Machine-learning estimates, not calculations

[ML-estimated HSE06] corundum (aluminum(III) oxide), O–Ca defect pair (O_i–Ca_Al): binding energy of the complex (energy cost of separating the pair) for (Ca_Al–O_i)^{×} formed from Ca_Al′ + O_i^{•} = 1.32 eV
[surrogate HSE06] wurtzite GaN [P63mc], K on Ga's site next to a vacancy of Ga (remark: shallow levels aren't counted): (0/+1) CTL above the VBM = 0.91 eV
[estimated HSE06] GaP (gallium monophosphide) [F-43m, cubic], Br interstitial migration, zinc-blende, q = +1: migration barrier = 1.31 eV
[ML-estimated HSE06] m-hafnium(IV) oxide, Mo–C defect pair (MoHf–CO) (remark: shallow levels aren't counted): (-1/0) CTL below the CBM = 2.1 eV
[ML-predicted HSE06] GaAs (gallium monoarsenide) [F-43m, cubic], Fe interstitial migration, zinc-blende, q = +2: migration barrier = 0.6 eV
[ML-predicted HSE06] ordered Hf0.5Zr0.5O2 [Pc, monoclinic], C–Be defect pair (CZr–BeZr), ordered alloy: binding energy of the complex (energy cost of separating the pair) for (Be_Zr–C_Zr)^{×} formed from Be_Zr^{×} + C_Zr^{×} = 1.47 eV
[ML-HSE06] SiC (carborundum) [P63mc, hexagonal], Nb interstitial migration, 4H, q = 0: migration barrier = 2.4 eV
[estimated HSE06] HfSiO4 [I41/amd], F on O's site next to Mg on Hf's site (remark: shallow levels aren't counted): (-1/+1) CTL above the VBM = 0.64 eV
[estimated HSE06] MoS2 (moly disulfide) [P63/mmc, hexagonal], Sc interstitial migration, bulk 2H, q = +3: migration barrier = 1.26 eV
[surrogate HSE06] β-Si3N4 [P63/m], B on Si's site next to Zr on Si's site: binding energy of the complex (energy cost of separating the pair) for (B_Si–Zr_Si)′′′ formed from B_Si′ + Zr_Si′′ = -0.56 eV
[ML-HSE06] zincblende zinc monosulfide, Sn–Si defect pair (SnZn–SiZn): binding energy of the complex (energy cost of separating the pair) for (Si_Zn–Sn_Zn)^{••••} formed from Si_Zn^{••} + Sn_Zn^{••} = -1.57 eV
[estimated HSE06] c-elemental silicon, Cl–Bi defect pair (Cl_i–Bi_Si) (remark: shallow levels aren't counted): (0/+2) CTL above the VBM = 0.61 eV